Surrogate-model predictions

Q: What does estimated r2SCAN+rVV10 give for R-3m As(0001) on Cmcm Al2TiO5(011) (remark: this method failed a lab check: work of separation)?
A: The work of separation per unit area is 0.3 J/m².

Task: estimate the estimated r2SCAN+rVV10 result for TaNi3(100) on Cr3C(001).
Answer: work of separation per unit area 5.1 J/m²

Task: estimate the estimated r2SCAN+rVV10 result for TiC(100) on Cu(110).
Answer: work of separation per unit area 2.2 J/m²

Q: What does estimated r2SCAN+rVV10 give for HgIn(10-14) on TaN(10-11) [P-6m2]?
A: The work of separation per unit area is 2.7 J/m².

Task: estimate the estimated r2SCAN+rVV10 result for InGaAs2(100) [zincblende (110)] on ZnIn2Te4(100).
Answer: work of separation per unit area 0.5 J/m²

Task: estimate the estimated r2SCAN+rVV10 result for LaYO3(100) on La2O2S(0001).
Answer: work of separation per unit area 1.6 J/m²

Q: What does estimated r2SCAN+rVV10 give for InP(111)B on Se(10-10)?
A: The work of separation per unit area is 0.8 J/m².

Task: estimate the estimated r2SCAN+rVV10 result for SiO2(100) [P43212] on Bi2Se3(0001).
Answer: work of separation per unit area 0.8 J/m²

Q: What does estimated r2SCAN+rVV10 give for HoHg(110) on Cu(110)?
A: The work of separation per unit area is 2.9 J/m².

Q: What does estimated r2SCAN+rVV10 give for TiAl(101) bonded to C40-structured TaSi2(10−11) (remark: this method has passed no lab check, and failed one on pairs that react)?
A: The interface separation energy is 3.4 J/m².

Task: estimate the estimated r2SCAN+rVV10 result for YGa2(10-11) on SrZn2P2(0001) (remark: this method failed a lab check: work of separation).
Answer: work of separation per unit area 1.3 J/m²

Q: What does estimated r2SCAN+rVV10 give for Cmc21 Zn2PN3(100) on P3121 GeO2(10-10)?
A: The work of separation per unit area is 2.3 J/m².